According to ML-r2SCAN+rVV10 with HSE06 band edges, Sn on Al's site in Al2AsP (R3m) (remark: further charges may be stable) has a (+/0) thermodynamic transition level above the valence band edge of 1.96 eV.
At the ML-HSE06 level, In-site Sn (SnIn) in GaInS₃ (Cmc2₁, #36) (remark: further charges may be stable) shows a (+/0) thermodynamic transition level above the valence band edge of 2.05 eV.
According to ML-HSE06, Ag-site Mg (MgAg) in AgAlSe₂ (I4̄2d, #122) (remark: further charges may be stable) has a (+/0) thermodynamic transition level above the valence band edge of 2.35 eV.
According to ML-HSE06, N on O's site in ZrSiO4 (I41/amd) (remark: further charges may be stable) has a (+/0) thermodynamic transition level above the valence band edge of 1.29 eV.
According to ML-r2SCAN with HSE06 band edges, a vacant S site (VS) in N₂S₃Ti₃ (Cmcm, #63) (remark: further charges may be stable) has a (+/0) thermodynamic transition level above the valence band edge of 1.18 eV.
According to ML-HSE06, Mg-site Sc (ScMg) in ordered Mg₀.₅Zn₀.₅Te (I4̄2d, #122) (remark: further charges may be stable) has a (+/0) thermodynamic transition level above the valence band edge of 1.90 eV.
At the ML-r2SCAN with HSE06 band edges level, N-site O (ON) in MgN₂Zr (I4₁/amd, #141) (remark: further charges may be stable) shows a (+/0) thermodynamic transition level above the valence band edge of 1.58 eV.
According to ML-HSE06, As-site S (SAs) in As₂CaGa₂ (R3̄m, #166) (remark: further charges may be stable) has a (+/0) thermodynamic transition level above the valence band edge of 0.37 eV.
At the ML-r2SCAN+rVV10 with HSE06 band edges level, Sb-site B (BSb) in AlGa₂Sb₃ (I4̄m2, #119) (remark: further charges may be stable) shows a (+/0) thermodynamic transition level above the valence band edge of 0.01 eV.
At the ML-HSE06 level, Sn-site Sb (SbSn) in O₇Sm₂Sn₂ (P2₁/c, #14) (remark: further charges may be stable; 4f levels left out) shows a (+/0) thermodynamic transition level above the valence band edge of 3.41 eV.
At the ML-r2SCAN+rVV10 with HSE06 band edges level, an interstitial H atom (Hᵢ) in Br₂O₆S (C2/c, #15) (remark: further charges may be stable) shows a (+/0) thermodynamic transition level above the valence band edge of 1.99 eV.
At the ML-DD-RSH-CAM level, Te-site I (ITe) in Bi₂S₂Te (R3m, #160) (remark: further charges may be stable) shows a (+/0) thermodynamic transition level above the valence band edge of 1.15 eV.
At the ML-r2SCAN with HSE06 band edges level, O-site N (NO) in NbO₄Y (I4₁/a, #88) (remark: further charges may be stable) shows a (+/0) thermodynamic transition level above the valence band edge of 1.95 eV.
At the ML-HSE06 level, O-site Nb (NbO) in ordered Hf₀.₈₇₅Zr₀.₁₂₅O₂ (P1̄, #2) (remark: further charges may be stable) shows a (+/0) thermodynamic transition level above the valence band edge of 3.69 eV.
At the ML-HSE06 level, Mo on V's site in SrCa2V2O8 (R-3m) (remark: further charges may be stable) shows a (+/0) thermodynamic transition level above the valence band edge of 4.28 eV.
According to ML-r2SCAN with HSE06 band edges, Cu-site Mg (MgCu) in CuDy₃GeSe₇ (P6₃, #173) (remark: further charges may be stable; 4f levels left out) has a (+/0) thermodynamic transition level above the valence band edge of 2.04 eV.